All values below are estimates from a machine-learned model of what the named method would give, not calculations or measurements. Some random noise has been added.

Within ML-r²SCAN, the minimum segregation energy (interface minus semiconductor interior, at the most favourable site) for B on the Si sublattice at the interface that Si (001) forms with LaZn₄ (remark: an idealized interface) comes to -0.77 eV.
In the case of one Ni atom in an interstitial position located at the Ge (110)/Be boundary (remark: an idealized interface), the energy of segregation (dopant at the optimal interface site minus dopant in the semiconductor) from ML-r²SCAN is -2.11 eV.
The ML-r²SCAN value of the energy of segregation (dopant at the optimal interface site minus dopant in the semiconductor) for a single Zn interstitial at an interface site in the NbCrN/Si (001) stack (remark: an idealized interface) is about -2.14 eV.
The short answer is that the ML-r²SCAN solute segregation energy (energy with the dopant at its preferred interface site less that with it in the semiconductor) for the Fe_i defect placed at the Al-on-Si (110) interface (remark: an idealized interface) is -2.99 eV.
Next is an interface between Sr and Si (001) containing an interstitial S atom (remark: an idealized interface), where ML-r²SCAN puts the interfacial segregation energy (energy at the preferred interface site, taking the semiconductor interior as zero) at about -5.94 eV.
